| Formula | Symmetry | Method | Result |
|---|---|---|---|
| In2P3N7 | C2/c | ML-DFT-r2SCAN | ∂Eg/∂p 34 meV/GPa |
| Ca2CrSbO6 | P21/c | ML-r2SCAN+U | bandwidth of the spin-wave dispersion 4 meV |